These calculated values have been blurred a little, so none is exact.

Here the metastable (+1/0) thermodynamic transition level below the conduction band edge for interstitial H in diamond-cubic Ge (Fd-3m) is given by approximate HSE06 hybrid DFT as about 0.4 eV.
Entry for F_O-P_Si in hafnium silicate (I41/amd): approximate HSE06 hybrid DFT metastable (-3/-4) thermodynamic transition level below the conduction band edge = 2.01 eV.
What does approximate HSE06 hybrid DFT give for the metastable (+1/0) thermodynamic transition level below the conduction band edge of S on O's site next to Sn on Hf's site in monoclinic HfO2 (P21/c) (remark: a level of S_O–Sn_Hf may be missing)? 4.17 eV.
The approximate HSE06 hybrid DFT number for the metastable (+1/0) thermodynamic transition level below the conduction band edge of Ca_Zr-Nb_Zr in monoclinic zirconium dioxide (P21/c) (remark: the host may rearrange around Ca_Zr–Nb_Zr(+1)) is about 4.3 eV.
Q: What is the approximate HSE06 hybrid DFT metastable (0/-1) thermodynamic transition level below the conduction band edge for As_Si-P_Si in low quartz (silica) (remark: the host may rearrange around As_Si–P_Si(0))? A: 0.24 eV.
The predicted metastable (+4/+3) thermodynamic transition level below the conduction band edge for Cl_O-Ge_Zr in baddeleyite (zirconium dioxide), using approximate HSE06 hybrid DFT, is 5.4 eV.
Property: metastable (0/-1) thermodynamic transition level below the conduction band edge; system: Li on Zn's site next to a vacancy of Se in zinc-blende ZnSe (F-43m); approximate HSE06 hybrid DFT value: about 1.36 eV.
Evaluating the metastable (-2/-3) thermodynamic transition level below the conduction band edge for Al on Hf's site next to Sr on Hf's site in HfO2 (Pca21) with approximate HSE06 hybrid DFT gives 5.44 eV.
For Hf on In's site next to interstitial O in InGaZnO4 (P2/m, an ordered alloy), we find the approximate HSE06 hybrid DFT metastable (+1/0) thermodynamic transition level below the conduction band edge to be -0.19 eV.
For Ge_Al-Si_Al in wurtzite aluminum nitride (P63mc), the metastable (-1/-2) thermodynamic transition level below the conduction band edge expected from approximate HSE06 hybrid DFT is 0.3 eV.
If you need the metastable (+7/+6) thermodynamic transition level below the conduction band edge for C_O-v_O in cubic indium(III) oxide (remark: C_O–v_O(+6) may not be converged), approximate HSE06 hybrid DFT gives 1.98 eV.
